# ML estimates for real and hypothetical materials (not simulated directly)

an ML model of the study of adsorption in HSE06 (starting from r2SCAN+rVV10's structures) run on CaY₂Rh₂ [P4/mbm, No. 127], (1 0 0)-oriented surface finished: adsorption energy of CO by HSE06 = -2.21 eV
ML-r2SCAN+rVV10 run on glassy 39.1HfO₂–27.9TiO₂–11.7Y₂O₃–21.2SiO₂ (mol%) (remark: a learned potential made the glass) finished: density = 5.92 g/cm³
ML-r2SCAN run on ScBaB [Pnma, No. 62], (1 0 0)-oriented surface finished: surface energy = 0.38 J/m²
ML-r2SCAN+rVV10 with HSE06 band edges run on PdTe₂/1L PdSe₂ (remark: this method failed a lab check) finished: electron barrier = 1.00 eV
ML-r2SCAN+rVV10 run on FeY2Te4 [C2/m] finished: estimated band gap = 0.31 eV
ML-r2SCAN+U run on Li₁₁Ti₆O₁₈ [P2₁/m, No. 11] finished: shear modulus = 70 GPa
ML-r2SCAN+rVV10 run on Na₃PaGe₂S₆ [C2/m, No. 12] finished: hole mass = 0.90 m_e
ML-r2SCAN run on La₃CuAl₂O₉ [P3̄c1, No. 165], (0001)-oriented surface finished: ionization potential = 5.72 eV
ML-r2SCAN run on V3Ru5CuGe [R-3m] finished: bulk modulus = 264 GPa
ML-r2SCAN run on Hf2TiAu3 [Immm] finished: estimated band gap = 0.00 eV
an ML model of a learned potential run on glassy Ga₇Ge₁₁Te₈₂ finished: density = 5.47 g/cm³
ML-HSE06 + SOC run on In0.4375Ga0.5625P0.4375Sb0.5625/ZnS0.75Se0.0625Te0.1875 on InAs0.4375P0.5625(110) (remark: this method failed a lab check) finished: hole barrier from the first layer into the second = 0.84 eV
ML-r2SCAN run on melt-quenched amorphous Co₇₂B₂₄Ta₄ (remark: a learned potential made the glass) finished: formation energy = -0.01 eV/atom
ML-r2SCAN+rVV10 run on Sr₂TiSeS₃ [R3̄m, No. 166] finished: bulk modulus = 55 GPa
ML-r2SCAN+rVV10 run on ordered CdSe₀.₂S₀.₈ [I4̄, No. 82], (1 0 0)-oriented surface finished: surface energy = 0.64 J/m²
ML-r2SCAN+rVV10 run on Sb(011̄2)/1L Bi₂Se₃ finished: unrelaxed work of separation = 0.34 J/m²